Crystal	Symmetry	Case	Method	Remark	Result
Li4NiU3O12	Im-3m	-	ML-r²SCAN	-	predicted bandgap energy 1.54 eV
orthorhombic Ir<sub>3</sub>Pd<sub>3</sub>Ru<sub>2</sub>Rh<sub>2</sub>F<sub>30</sub>	Pbam	-	ML-r2SCAN and HSE06	-	electronic part of the relative permittivity (ε<sub>el</sub>) 3.70
hexagonal WN(10-10) contact on rhombohedral GeSb<sub>2</sub>Te<sub>4</sub>(0001)	-	-	ML-r2SCAN+rVV10 with HSE06 band edges	this method failed a lab check	barrier height Φ<sub>Bn</sub> 0.29 eV
monoclinic Ba<sub>2</sub>SrSiO<sub>5</sub>	P2/c	-	ML-HSE	-	predicted bandgap energy 5.45 eV
orthorhombic Ti<sub>2</sub>TlCu<sub>3</sub>Ir<sub>2</sub>Au<sub>2</sub>S<sub>9</sub>	Cmcm	-	ML-HSEsol	-	predicted bandgap energy 1.38 eV
hexagonal niobium vanadium nitride (NbV<sub>5</sub>N<sub>3</sub>)	P-62m	(11-21) surface	ML-r2SCAN+rVV10	-	E<sub>vac</sub> − E<sub>F</sub> 3.94 eV
hexagonal intermetallic DyNiZn	P-62m	-	ML-r²SCAN	-	ΔH<sub>f</sub> -0.45 eV atom⁻¹
trigonal intermetallic HfAu<sub>3</sub>Al<sub>2</sub> (20-21)	P-3m1	-	ML-r²SCAN	-	γ<sub>surf</sub> 1.20 J m-2
orthorhombic tin oxide (SnO<sub>2</sub>)	Pbcn	N-for-O substitution	ML-r2SCAN with HSE06 band edges	further charges may be stable	(0/+) charge transition level above the VBM 1.25 eV
tetragonal rubidium silver selenide (RbAg<sub>2</sub>Se<sub>2</sub>)	I4/mmm	-	ML-r²SCAN	-	ΔH<sub>f</sub> -0.55 eV atom⁻¹
amorphous SiO<sub>2</sub>/HfO<sub>2</sub> gate stack with 75% Gd–25% In oxide dipole layer	-	-	ML-r²SCAN	a learned potential made the glass; this method failed a lab check; the HfO2 is largely crystalline	threshold voltage shift -0.368 V
barite-type BaSeO<sub>4</sub>	-	T/K = 300	ML-r²SCAN	-	lattice thermal conductivity κ<sub>l</sub> in the absence of isotopic disorder 0.83 W/(m·K)